Surrogate-model predictions

surrogate r2SCAN+rVV10 gives P63/mmc Ti3Al(0001) on P-6m2 LiPd(0001) a separation work of 4.23 J m⁻².
surrogate r2SCAN+rVV10 predicts that Pm-3m NbRh3(100) on I4/mmm Ba4Sb2O(001) (remark: this method failed a lab check: work of separation) has a separation work of 1.87 J m⁻².
surrogate r2SCAN+rVV10 predicts that a film of cubic Pd3Sn (100) on A15 W (100) has a separation work of 4.84 J m⁻².
surrogate r2SCAN+rVV10 gives a film of B1 ErAs (100) on hexagonal NbB2 (0001) a separation work of 2.79 J m⁻².
surrogate r2SCAN+rVV10 predicts that a film of rhombohedral Ba3As2O8 (0001) on rhombohedral RbTmO2 (0001) has a separation work of 0.55 J m⁻².
surrogate r2SCAN+rVV10 gives a film of γ-Ni (110) on rock-salt NbN (100) a separation work of 2.62 J m⁻².
surrogate r2SCAN+rVV10 predicts that a film of tetragonal Hf2Si (001) on L12 TmIn3 (100) has a separation work of 3.15 J m⁻².
surrogate r2SCAN+rVV10 predicts that a film of body-centered cubic Nb (110) on B2 YbIn (110) has a separation work of 2.77 J m⁻².
surrogate r2SCAN+rVV10 predicts that a film of tetragonal CoSn2 (100) on hexagonal LaZn5 (0001) has a separation work of 1.96 J m⁻².
surrogate r2SCAN+rVV10 predicts that a film of tetragonal InBi (102) on orthorhombic RuGa2 (111) (remark: this method failed a lab check: work of separation) has a separation work of 1.3 J m⁻².
surrogate r2SCAN+rVV10 predicts that a film of TiSi2 (010) (Cmcm) on C54 RuAl2 (111) (remark: this method failed a lab check: work of separation) has a separation work of 2.75 J m⁻².
surrogate r2SCAN+rVV10 gives a film of NaCl-type ThP (100) on cubic Rb2Se (110) (remark: this method failed a lab check: work of separation) a separation work of 0.57 J m⁻².
surrogate r2SCAN+rVV10 gives Zn(0001) on Sc-ended ScB2(0001) (aluminium diboride structure) (remark: this method has passed no lab check, and failed one on pairs that react) an ideal work of separation (W_sep) of 2.42 J m⁻².
surrogate r2SCAN+rVV10 gives a film of rutile-type RuO2 (101) on orthorhombic AlInN2 (110) [wurtzite (10-10)] (remark: this method failed a lab check: work of separation) a separation work of 1.47 J m⁻².
surrogate r2SCAN+rVV10 gives a film of cubic LaRh2 (100) on body-centered cubic K (111) a separation work of 0.99 J m⁻².
surrogate r2SCAN+rVV10 gives a film of orthorhombic Zr2Se (100) on body-centered cubic Ta (110) a separation work of 3.04 J m⁻².
surrogate r2SCAN+rVV10 predicts that AlN (10−10) (wurtzite structure) covered by Sr (001) (remark: this method failed its lab check) has an ideal work of separation (W_sep) of 1.42 J m⁻².
surrogate r2SCAN+rVV10 predicts that Pb(111) on VN(110) (rock salt structure) (remark: this method has passed no lab check, and failed one on pairs that react) has an ideal work of separation (W_sep) of 1.52 J m⁻².
surrogate r2SCAN+rVV10 gives Pnma NdScO3(001) on Fd-3m Ge(100) a separation work of 1.28 J m⁻².
surrogate r2SCAN+rVV10 gives Fm-3m Al(111) on I41md NbP(103) a separation work of 2.1 J m⁻².
surrogate r2SCAN+rVV10 gives a film of orthorhombic Y3TaO7 (110) on rhombohedral RbHoS2 (10-14) a separation work of 0.85 J m⁻².
surrogate r2SCAN+rVV10 gives Pnma IrGe(001) on P4/mmm TaRu(111) a separation work of 4.07 J m⁻².
surrogate r2SCAN+rVV10 predicts that a film of hexagonal Hf5Ge3 (0001) on rhombohedral NaLuS2 (0001) (remark: this method failed a lab check: work of separation) has a separation work of 1.25 J m⁻².
surrogate r2SCAN+rVV10 predicts that Fm-3m Yb(111) on Fm-3m RbCl(100) (remark: this method failed a lab check: work of separation) has a separation work of 0.24 J m⁻².